Machine-learning estimates, not calculations

ML-HSE06 run on β-gallium oxide (C2/m, monoclinic), complex formed by magnesium replacing gallium and cadmium replacing gallium (remark: shallow levels aren't counted) finished: (-/2-) defect level above the top of the valence band = 1.51 eV